Machine-learning estimates for possibly hypothetical materials (not calculations).

Crystal & Space group & Case & Theory & Remark & Change of net moment [μB] \\
\hline
Bi$_2$TaF$_6$ & P$\bar{1}$, #2 & neutral vacant tantalum site, tantalum-rich environment & ML-r2SCAN+rVV10 & - & 0.32 \\
GdGaO3 & R-3c & neutral Ga vacancy, Ga-rich & ML-r2SCAN & - & 1.00 \\
CrCu$_8$Te$_8$ & Fm$\bar{3}$m, #225 & neutral vacant copper site, copper-rich environment & ML-r2SCAN & - & 0.01 \\
Ca$_2$LaBaO$_6$ & P4/mmm, #123 & neutral vacant barium site, barium-rich environment & ML-r2SCAN+U & - & 0.14 \\
Hf2Ir3 & Fdd2 & neutral Hf vacancy, Hf-rich & ML-r2SCAN & - & 0.00 \\
tantalum arsenide & I4$_1$md, #109 & neutral vacant arsenic site, arsenic-rich environment & ML-r2SCAN & - & -0.01 \\
NbRu3 & P63/mmc & neutral Ru vacancy, Ru-rich & ML-r2SCAN & - & 0.00 \\
DySiTe$_3$ & P$\bar{3}$1m, #162 & neutral vacant tellurium site, tellurium-rich environment & ML-r2SCAN+rVV10 & 4f moments left out & 0.00 \\
Mo$_3$Fe$_6$ThY$_3$C$_2$ & P2/m, #10 & neutral vacant yttrium site, yttrium-rich environment & ML-r2SCAN & - & 0.21 \\
Nb$_{10}$N$_7$ & C2/m, #12 & neutral vacant nitrogen site, nitrogen-rich environment & ML-r2SCAN & - & 0.00 \\
TlSb$_2$I$_3$ & C2/m, #12 & neutral vacant antimony site, antimony-rich environment & ML-r2SCAN+rVV10 & - & 0.72 \\
Sn$_3$RuLa & Pm$\bar{3}$n, #223 & neutral vacant ruthenium site, ruthenium-rich environment & ML-r2SCAN & - & 0.00 \\
MnTl$_3$F$_5$ & I4/mcm, #140 & neutral vacant fluorine site, fluorine-rich environment & ML-r2SCAN+U & - & 0.95 \\
CdCo & Pnma, #62 & neutral vacant cadmium site, cadmium-rich environment & ML-r2SCAN & - & 0.44 \\
CoGdTe$_3$ & Pnma, #62 & neutral vacant gadolinium site, gadolinium-rich environment & ML-r2SCAN+U & - & 1.71 \\
In$_4$Mg$_3$Sr$_2$ & Cmce, #64 & neutral vacant strontium site, strontium-rich environment & ML-r2SCAN & - & 0.00 \\
NiPtF6 & P-62m & neutral F vacancy, F-rich & ML-r2SCAN+U & - & 0.76 \\
Ba6AgSi2 & Immm & neutral Ag vacancy, Ag-rich & ML-r2SCAN & - & 0.00 \\
Ag$_5$Rh$_3$ & I4/mmm, #139 & neutral vacant silver site, silver-rich environment & ML-r2SCAN & - & 0.01 \\
SnCr$_{12}$Ge$_3$H$_4$ & P$\bar{4}$2$_1$m, #113 & neutral vacant chromium site, chromium-rich environment & ML-r2SCAN & - & 3.09 \\
TiGa$_2$O$_5$ & Pnma, #62 & neutral vacant titanium site, titanium-rich environment & ML-r2SCAN & - & 0.44 \\
antimony sulfide & Pnma, #62 & neutral vacant sulfur site, sulfur-rich environment & ML-r2SCAN+rVV10 & - & 0.00 \\
barium carbide & C2/c, #15 & neutral vacant barium site, barium-rich environment & ML-r2SCAN & - & 0.01 \\
calcium molybdate & C2/m, #12 & neutral vacant calcium site, calcium-rich environment & ML-r2SCAN & - & 0.02 \\
Fe$_2$MgS$_4$ & Fd$\bar{3}$m, #227 & neutral vacant sulfur site, sulfur-rich environment & ML-r2SCAN & - & 0.50 \\
GaFeAs & C2, #5 & neutral vacant iron site, iron-rich environment & ML-r2SCAN & - & 2.55 \\
Ni$_2$BaAs$_2$ & I4/mmm, #139 & neutral vacant barium site, barium-rich environment & ML-r2SCAN & - & 0.00 \\
Cr$_2$HoYO$_7$ & Pnma, #62 & neutral vacant holmium site, holmium-rich environment & ML-r2SCAN & 4f moments left out & -2.92 \\
SbCoO$_3$ & C2/c, #15 & neutral vacant oxygen site, oxygen-rich environment & ML-r2SCAN & - & 0.00 \\
In3Cu5B2 & P4/mbm & neutral B vacancy, B-rich & ML-r2SCAN & - & 0.00 \\
Na3OsO4 & P2/c & neutral O vacancy, O-rich & ML-r2SCAN & - & 0.02 \\
Mo$_2$GeMg & Pmm2, #25 & neutral vacant molybdenum site, molybdenum-rich environment & ML-r2SCAN & - & -0.01 \\